Within ML-HSE06 hybrid DFT, Gd2ZnO4 (C2/m, no. 12) (remark: without LO-TO splitting) is found to have an ω_max(Γ) of 704 1/cm. Within ML-r2SCAN meta-GGA, Al solute in Ta at 750 K is found to have a grain boundary segregation free energy of -0.62 eV. A (100) slab of K3Ba4NaBi4 (P-1, no. 2) was studied in ML-r²SCAN+rVV10, where its ionization potential (IP) equals 2.45 eV. Within ML-r2SCAN meta-GGA, NaLiAl2Sb2H2 (Pmmn, no. 59) is found to have an ε∞ of 7.18. crystalline Nb3Al deposited on amorphous HfSiO4 was studied in ML-r2SCAN meta-GGA (remark: a learned potential made the glass; this method failed a lab check), where its effective work function (EWF) equals 4.06 eV. BaLaAu5SeS4 (I222) was studied in ML-r2SCAN meta-GGA, where its electron band mass equals 0.48 mₑ. Within ML-HSE06 with spin-orbit coupling where it matters, over all directions, RuGe (P41) is found to have an electron band mass of 1.34 mₑ. Within ML-r²SCAN on a learned potential's paths, vanadium vacancy hopping in VRhPdAu (P4mm, no. 99) (path: the easiest) is found to have an activation barrier for hopping of 1.68 eV. Within ML-r²SCAN+rVV10, monolayer PbI2 on In(001) is found to have a work of separation without relaxation of 0.24 J/m^2. 1L PtS2 on a Hf(10-10) electrode was studied in ML-r²SCAN+rVV10 with HSE06 band edges (remark: this method failed a lab check), where its Schottky barrier Φn equals 2.04 eV. Within ML-r2SCAN meta-GGA, AlSr on amorphous ZrO2 (remark: a learned potential made the glass) is found to have an ideal work of separation with unrelaxed surfaces of 2.40 J/m^2. A zirconium-for-silver substitution in AgCd2GaS4 (I-42m, no. 121) was studied in ML-HSE06 hybrid DFT (remark: further charges may be stable), where its (0/+1) CTL above the VBM equals 2.09 eV. Within an ML model of a dielectric-dependent hybrid+SOC, the CaTi0.5Sn0.5O3/YGaO3 heterojunction (substrate: NdScO3(001)) (remark: this method failed a lab check) is found to have a CBO (YGaO3 relative to CaSn0.5Ti0.5O3) of 0.88 eV. Within ML-r2SCAN meta-GGA, B solute in Au at 600 K is found to have a grain boundary segregation free energy of -0.24 eV. Within ML-r²SCAN+rVV10, amorphous Zr61Sr24La15 oxide (remark: a learned potential made the glass) is found to have a modulus of elasticity of 99 GPa. Within ML-DD-r²SCANH with spin-orbit coupling, Sr2SiSe2S2 (Pnnm, no. 58) is found to have a predicted energy gap of 4.16 eV. Sr7Mg8Cd8Ge2P18 (Cm, no. 8) was studied in ML-r2SCAN meta-GGA, where its electron band mass equals 0.32 mₑ. Within ML-r2SCAN meta-GGA, a CaSi contact to InP(110) is found to have an areal energy density of the interface of -0.45 J/m^2. Within ML-r²SCAN+rVV10 with HSE06 band edges, hexagonal InN(11-20) on orthorhombic InS(101) is found to have a VBO (InN relative to InS) of -0.60 eV. A (011) slab of Ca3Pt7Au8 (Cmmm, no. 65) was studied in ML-r2SCAN meta-GGA, where its surface formation energy equals 1.22 J/m^2. Within ML-HSE06 hybrid DFT, Cs3KHf2O6 (P63/mcm, no. 193) is found to have a predicted energy gap of 4.65 eV. Within ML-r2SCAN meta-GGA, a (11-20) slab of MgZnNiTi3O9 (P3, no. 143) is found to have a surface formation energy of 1.26 J/m^2. Within ML-r²SCAN+rVV10, 1L MoSi2N4 on a RhTe2 electrode is found to have a work of separation without relaxation of 0.29 J/m^2. BaLa3Te4 (R-3m, no. 166) was studied in ML-r²SCAN+rVV10, where its bulk modulus K equals 51.5 GPa. B2 YAg(110) on a hexagonal ZnO(11-20) substrate was studied in ML-r²SCAN+rVV10 with HSE06 band edges (remark: this method failed a lab check), where its Schottky barrier Φn equals -0.05 eV. the β-Ga2O3/β-AlGa0.75In0.25O3 heterojunction (substrate: β-Al2O3(001)) was studied in an ML model of a dielectric-dependent hybrid+SOC (remark: this method failed a lab check), where its VBO (β-Ga2O3 relative to β-AlIn0.25Ga0.75O3) equals 0.08 eV. amorphous Si67La33 oxynitride with 6% N was studied in an ML model of a learned potential, where its density equals 3.78 g/cm3. Within ML-r2SCAN meta-GGA, amorphous SiO2/HfO2 with an oxide layer of 50% Li and 50% Ti (remark: a learned potential made the glass; this method failed a lab check; the HfO2 is largely crystalline) is found to have a ΔVt of -0.628 V. amorphous Al–La–Hf–O–N (19 at.% Al, 15.3 at.% La, 6.1 at.% Hf, 51.9 at.% O and 7.8 at.% N) was studied in ML-r²SCAN+rVV10 (remark: a learned potential made the glass), where its density equals 5.58 g/cm3. Within ML-r2SCAN meta-GGA, amorphous Sc24.8In15.2O60 (remark: a learned potential made the glass) is found to have a static dielectric constant of 18.8. A (11-22) slab of LaAlSeO6 (P312, no. 149) was studied in ML-r2SCAN meta-GGA, where its ionization potential (IP) equals 6.67 eV. orthorhombic P2O5(100) on monoclinic Al2O3(100) was studied in ML-r²SCAN+rVV10 with HSE06 band edges, where its VBO (P2O5 relative to Al2O3) equals -4.00 eV.